Surrogate-model predictions

Crystal; Functional; Remark; Work of separation (WoS) [J/m²]
scandium antimonide (100) (Fm-3m) grown on cesium bromide (110) (Pm-3m); ML-estimated r2SCAN+rVV10; this method failed a lab check: work of separation; 0.37
ThRh3(110) (Pm-3m) grown on boron phosphide (110) (F-43m); ML-estimated r2SCAN+rVV10; this method failed a lab check: work of separation; 3.69
manganese aluminum (001) (P4/mmm) grown on Zr5Te6(10-11) (P-3m1); ML-estimated r2SCAN+rVV10; -; 1.65
titanium silicon carbide (0001) (P63/mmc) grown on indium phosphide (111)B (F-43m); ML-estimated r2SCAN+rVV10; this method failed a lab check: work of separation; 3.72